Estimates for ideal, clean interfaces

{"compound": "Pm-3m ScPt(111) on Pm-3m ScRh3(100)", "method": "ML-estimated r2SCAN+rVV10", "work of separation [J/m²]": 3.81}